- C$_{7}$H$_{8}$O$_{2}$As [P2$_{1}$/c], neutral C vacancy, C-rich: ML-r2SCAN+rVV10 energy of formation 0.29 eV
- YVO$_{4}$ [I4$_{1}$/a], neutral O vacancy, O-rich: ML-r2SCAN+U energy of formation 4.94 eV
- Mn$_{5}$Pd$_{6}$Cd [Immm], neutral Pd vacancy, Pd-rich: ML-r²SCAN energy of formation 2.01 eV
- Ca$_{2}$S$_{3}$ [P2$_{1}$/c], neutral Ca vacancy, Ca-rich: ML-r²SCAN energy of formation 6.64 eV
- SrGaN [P4/nmm], neutral N vacancy, N-rich: ML-r²SCAN energy of formation 1.06 eV
- ZnSnBi$_{2}$ [I$\bar{4}$2d], neutral Zn vacancy, Zn-rich: ML-r2SCAN+rVV10 energy of formation 0.61 eV
- MnRe$_{3}$B$_{2}$ [I4/mcm], neutral B vacancy, B-rich: ML-r²SCAN energy of formation 1.80 eV
- LiZr [P4/mmm], neutral Zr vacancy, Zr-rich: ML-r²SCAN energy of formation 1.88 eV
- Sc6TcZn5 [Pmna], neutral Sc vacancy, Sc-rich: ML-PBEsol energy of formation 2.18 eV
- BaMg$_{3}$(CO$_{3}$)$_{4}$ [R32], neutral C vacancy, C-rich: ML-r²SCAN energy of formation 7.18 eV
- LaZnO$_{2}$ [P4mm], neutral O vacancy, O-rich: ML-r²SCAN energy of formation 5.19 eV
- Mn$_{2}$Be$_{17}$ [R$\bar{3}$m], neutral Mn vacancy, Mn-rich: ML-r²SCAN energy of formation 2.27 eV